Calculated results with some random noise added

approximate HSE06 predicts that La on Hf's site next to Ta on Hf's site in HfO2 (space group Pca21) (remark: some electrons of La_Hf–Ta_Hf(-4) may be the host's own; La_Hf–Ta_Hf(-4) may not be converged) has a transition level above valence band (-3/-4) of 5.4 eV. approximate HSE06 gives Si incorporated on the B sublattice next to the B vacancy (SiB–VB) in cubic BAs a transition level above valence band (+1/0) of -0.22 eV. approximate HSE06 predicts that C incorporated on the O sublattice next to C incorporated on the O sublattice (CO–CO) in ZrHfO$_{4}$ (space group Pc, no. 7) (modeled as an ordered alloy) (remark: the host may rearrange around C_O–C_O(+6); C_O–C_O(+6) may not be converged; a level of C_O–C_O may be missing) has a transition level above valence band (+6/+4) of 2.07 eV. approximate HSE06 predicts that O incorporated on the N sublattice next to O incorporated on the N sublattice (ON–ON) in β-Si$_{3}$N$_{4}$ (remark: the host may rearrange around O_N–O_N(-2)) has a transition level above valence band (0/-2) of 4.18 eV. approximate HSE06 gives Sc on Al's site next to Y on Al's site in wurtzite AlN (space group P63mc) a transition level above valence band (0/-1) of 5.22 eV. approximate HSE06 gives Y incorporated on the Hf sublattice next to Y incorporated on the Hf sublattice (YHf–YHf) in zircon-type HfSiO$_{4}$ a transition level above valence band (-1/-2) of 1.02 eV. approximate HSE06 gives the Ga vacancy next to the H interstitial ($\mathrm{V_{Ga}}$–$\mathrm{H_{i}}$) in ZnGaInO$_{4}$ (space group P2/m, no. 10) (modeled as an ordered alloy) (remark: the host may rearrange around v_Ga–H_i(+1)) a transition level above valence band (+1/-2) of 1.64 eV. approximate HSE06 gives a carbon–silicon divacancy (VC–VSi) in 3C-SiC (space group F$\bar{4}$3m, no. 216) a transition level above valence band (+1/0) of 1.24 eV. approximate HSE06 gives F incorporated on the O sublattice next to the Ge vacancy (FO–VGe) in alpha-quartz GeO$_{2}$ (space group P3$_{1}$21, no. 152) (remark: F_O–v_Ge(-3) may not be converged; F_O–v_Ge can rearrange into a lower defect) a transition level above valence band (-1/-3) of 4.44 eV. approximate HSE06 predicts that Hf incorporated on the Zr sublattice next to Nb incorporated on the Zr sublattice (HfZr–NbZr) in monoclinic ZrO$_{2}$ (space group P2$_{1}$/c, no. 14) has a transition level above valence band (0/-1) of 4.64 eV. approximate HSE06 predicts that B on Si's site next to interstitial Mn in diamond cubic Si (space group Fd-3m) has a transition level above valence band (+1/0) of 0.76 eV. approximate HSE06 gives Nb on Ti's site next to a vacancy of Ti in anatase TiO2 (space group I41/amd) (remark: the host may rearrange around Nb_Ti–v_Ti(+2); the host may rearrange around Nb_Ti–v_Ti(+1)) a transition level above valence band (+2/+1) of 0.53 eV. approximate HSE06 predicts that the P vacancy (VP) in zinc-blende InP has a transition level above valence band (+1/-1) of 1.2 eV. approximate HSE06 predicts that Mg incorporated on the Ga sublattice next to the N vacancy (MgGa–VN) in wurtzite GaN has a transition level above valence band (+2/0) of 0.77 eV. approximate HSE06 predicts that Ga on As's site in zinc-blende GaAs (space group F-43m) has a transition level above valence band (+1/0) of 0.04 eV. approximate HSE06 predicts that N incorporated on the O sublattice next to Si incorporated on the Y sublattice (NO–SiY) in cubic Y$_{2}$O$_{3}$ (space group Ia$\bar{3}$, no. 206) has a transition level above valence band (+3/+2) of 2.19 eV.